Surrogate-model predictions

$\mathrm{Sc_{i}}$ migration in fluorite-type CaF$_2$ (q=+1) was studied in estimated DFT-r2SCAN, where its migration barrier equals 1.77 eV.

Within ML-predicted DFT-HSE06, a complex of a P-for-Sr substitution and a F interstitial in antiferrodistortive SrTiO$_3$ is found to have a binding energy (positive if they attract) (P_Sr(+3) + F_i(-1) → P_Sr–F_i(+2)) of 0.56 eV.

A complex of a Re-for-Zr substitution and a Si-for-Hf substitution in HfZrO$_4$ (#7) (chemically ordered alloy) was studied in ML-estimated DFT-HSE06 (remark: shallow levels aren't counted), where its transition level above valence band (+3/+2) equals 2.7 eV.

Within ML-predicted DFT-HSE06, As on Si's site next to Bi on C's site in 3C-SiC (F-43m) (remark: shallow levels aren't counted) is found to have a transition level above valence band (+1/0) of 2.04 eV.